Machine-learning estimates, not calculations

Sb (0001) coating on LaB6 (111) by estimated r2SCAN+rVV10 (remark: this method has passed no lab check, and failed one on pairs that react) → work of separation 0.54 J/m²
hexagonal TaB2 (10-12)/cubic TiRu (100) interface by estimated r2SCAN+rVV10 → work of separation 5.42 J/m²
monoclinic TiO (20-1)/fcc Cu (111) interface by estimated r2SCAN+rVV10 → work of separation 2.4 J/m²
orthorhombic ScGe (001)/hexagonal Ta2GaC (0001) interface by estimated r2SCAN+rVV10 → work of separation 3.48 J/m²
cubic ZnAl2O4 (110)/cubic PbTe (110) interface by estimated r2SCAN+rVV10 → work of separation 0.67 J/m²
P6/mmm YSi2(11-20) on Fm-3m Co2FeGa(111) by estimated r2SCAN+rVV10 → work of separation 4.18 J/m²
monoclinic XeF3 (11-1)/trigonal BeF2 (10-11) interface by estimated r2SCAN+rVV10 → work of separation 0.57 J/m²
Pm-3n Nb3Pt(110) on P6/mmm HfB2(10-11) by estimated r2SCAN+rVV10 → work of separation 4.51 J/m²
Pm-3m CoAl(111) on Pnma SrZnO2(001) by estimated r2SCAN+rVV10 (remark: this method failed a lab check: work of separation) → work of separation 1.89 J/m²
rhombohedral InBO3 (10-14)/tetragonal TeO2 (100) interface by estimated r2SCAN+rVV10 → work of separation 0.76 J/m²
Cmcm HfGe2(010) on Cmcm BaZnOS(010) by estimated r2SCAN+rVV10 (remark: this method failed a lab check: work of separation) → work of separation 0.96 J/m²
tetragonal NbP (001)/cubic LaPd3 (100) interface by estimated r2SCAN+rVV10 → work of separation 4.05 J/m²
CuZn (110) coating on TaN-terminated Ta2N (10−11) by estimated r2SCAN+rVV10 (remark: this method has passed no lab check, and failed one on pairs that react) → work of separation 2.5 J/m²
tetragonal YSi2 (001)/B2 YAg (110) interface by estimated r2SCAN+rVV10 → work of separation 2.34 J/m²
fluorite-type PtIn2 (110)/cubic Ir (100) interface by estimated r2SCAN+rVV10 → work of separation 3.58 J/m²
orthorhombic SrCaGe (001)/rhombohedral La4Ti3O12 (0001) interface by estimated r2SCAN+rVV10 → work of separation 0.99 J/m²
P21/m TiS3(001) on R-3m RbLuO2(10-14) by estimated r2SCAN+rVV10 → work of separation 0.5 J/m²
Fm-3m Au(111) on P-31m Ta2N(10-10) by estimated r2SCAN+rVV10 → work of separation 3.15 J/m²
tetragonal MoO2 (100)/η′-Cu6Sn5 (001) interface by estimated r2SCAN+rVV10 → work of separation 0.83 J/m²
cubic NdB6 (111)/trigonal Sc2C (0001) interface by estimated r2SCAN+rVV10 → work of separation 2.76 J/m²
monoclinic TiO (20-1)/L10 MnPt (001) interface by estimated r2SCAN+rVV10 → work of separation 2.94 J/m²
Fm-3m NiO(100) on Pm-3m CsBr(110) by estimated r2SCAN+rVV10 → work of separation 0.41 J/m²
cubic MgAg (110)/tetragonal YSi2 (103) interface by estimated r2SCAN+rVV10 → work of separation 1.56 J/m²
spinel Mg2GeO4 (110)/rhombohedral Ba2BiSbO6 (11-20) interface by estimated r2SCAN+rVV10 → work of separation 1.56 J/m²
hexagonal Nb2GaC (0001)/hcp Os (10-10) interface by estimated r2SCAN+rVV10 → work of separation 6.22 J/m²
orthorhombic YSi (010)/orthorhombic Ag2SO4 (111) interface by estimated r2SCAN+rVV10 (remark: this method failed a lab check: work of separation) → work of separation 2.38 J/m²
Amm2 BaTiO3(100) on P4/nmm PbBrF(001) by estimated r2SCAN+rVV10 → work of separation 0.52 J/m²
rhombohedral Ni3S2 (10-11)/rhombohedral B13C2 (0001) interface by estimated r2SCAN+rVV10 → work of separation 2.45 J/m²
cubic YB6 (110)/orthorhombic CaZrO3 (001) interface by estimated r2SCAN+rVV10 (remark: this method failed a lab check: work of separation) → work of separation 2.03 J/m²
K(110) on Mg-ended MgB2(0001) (aluminium diboride structure) by estimated r2SCAN+rVV10 (remark: this method has passed no lab check, and failed one on pairs that react) → work of separation 0.57 J/m²
tetragonal FePt (001)/fcc Pb (100) interface by estimated r2SCAN+rVV10 → work of separation 2.26 J/m²
cementite-type Cr3C (001)/orthorhombic Cu3Sn (001) interface by estimated r2SCAN+rVV10 → work of separation 3.61 J/m²